Estimates for ideal, clean interfaces

According to ML-estimated r2SCAN+rVV10, a Ti5Si3(10-10)/YCo5(10-10) stack has a work of separation of 4.91 J/m².
At the ML-estimated r2SCAN+rVV10 level, a WSi2(101)/CaCO3(10-14) stack (remark: this method failed a lab check: work of separation) shows a work of separation of 0.67 J/m².
At the ML-estimated r2SCAN+rVV10 level, a ScAl3(100)/Si3Ge(210) [diamond structure (310)] stack (remark: this method failed a lab check: work of separation) shows a work of separation of 2 J/m².
According to ML-estimated r2SCAN+rVV10, P6222 NbGe2(0001) on Fm-3m ThN(100) has a work of separation of 2.25 J/m².
At the ML-estimated r2SCAN+rVV10 level, a CoGa3(100)/cubic CdS(110) stack (remark: this method failed a lab check: work of separation) shows a work of separation of 1.04 J/m².
According to ML-estimated r2SCAN+rVV10, a LaPd3(111)/TiS2(0001) stack (remark: this method failed a lab check: work of separation) has a work of separation of 1.78 J/m².
At the ML-estimated r2SCAN+rVV10 level, a Hf(10-10)/Cr5B3(112) stack shows a work of separation of 4.99 J/m².
At the ML-estimated r2SCAN+rVV10 level, a TbHg(111)/Ta2Si(112) stack shows a work of separation of 3.37 J/m².
At the ML-estimated r2SCAN+rVV10 level, a TaN(10-10) [P-62m]/Li(110) stack shows a work of separation of 2.98 J/m².
According to ML-estimated r2SCAN+rVV10, a Cu3Ge(001)/Ti3AlN(100) stack has a work of separation of 2.96 J/m².
According to ML-estimated r2SCAN+rVV10, a β-Co(110)/HoNiSb(110) stack (remark: this method failed a lab check: work of separation) has a work of separation of 3.04 J/m².
At the ML-estimated r2SCAN+rVV10 level, a Pt6Si5(001)/IrGe4(0001) stack shows a work of separation of 2.63 J/m².